Estimates for ideal, clean interfaces

CoGa$_{3}$(001) (P4$_{2}$/mnm)/MgSe$_{2}$(100) (Pa$\bar{3}$) stack by estimated r²SCAN+rVV10 (remark: this method failed a lab check: work of separation) → work of interfacial separation 2 J/m^2
PbTe(111) (Fm$\bar{3}$m)/Li$_{2}$S(111) (Fm$\bar{3}$m) stack by estimated r²SCAN+rVV10 → work of interfacial separation 0.3 J/m^2
Sr(111) on B-terminated rhenium diboride-type ReB$_{2}$(0001) by estimated r²SCAN+rVV10 (remark: this method has passed no lab check, and failed one on pairs that react) → work of separation (WoS) 2.3 J/m^2
P63/mmc Mg(0001) on F-43m HfPdSn(110) by estimated r²SCAN+rVV10 (remark: this method failed a lab check: work of separation) → work of interfacial separation 2 J/m^2
F-43m SiGe(110) on Pm-3m ScF3(100) by estimated r²SCAN+rVV10 → work of interfacial separation 1 J/m^2
Nb$_{3}$Pt(100) (Pm$\bar{3}$n)/Nb$_{3}$Te$_{4}$(10$\bar{1}$0) (P6$_{3}$/m) stack by estimated r²SCAN+rVV10 → work of interfacial separation 2.3 J/m^2
HfGeO$_{4}$(112) (I4$_{1}$/a)/CaSO$_{4}$(100) (Cmcm) stack by estimated r²SCAN+rVV10 → work of interfacial separation 1.3 J/m^2
Ga(010) on MoB(110) (α-MoB structure) by estimated r²SCAN+rVV10 (remark: this method has passed no lab check, and failed one on pairs that react) → work of separation (WoS) 2.5 J/m^2
Cu$_{3}$Au(111) on rock salt-type BaO(001) by estimated r²SCAN+rVV10 (remark: this method failed a lab check: a work of adhesion's change between two substrates) → work of separation (WoS) 0.8 J/m^2
Zr$_{5}$Te$_{4}$(110) (I4/m)/YGe(010) (Cmcm) stack by estimated r²SCAN+rVV10 → work of interfacial separation 1.1 J/m^2
Pt(110) (Fm$\bar{3}$m)/C(111) (Fd$\bar{3}$m) stack by estimated r²SCAN+rVV10 (remark: this method failed a lab check: work of separation) → work of interfacial separation 4.9 J/m^2
TiAl(110) (P4/mmm)/Ba$_{2}$MgWO$_{6}$(100) (Fm$\bar{3}$m) stack by estimated r²SCAN+rVV10 (remark: this method failed a lab check: work of separation) → work of interfacial separation 2.6 J/m^2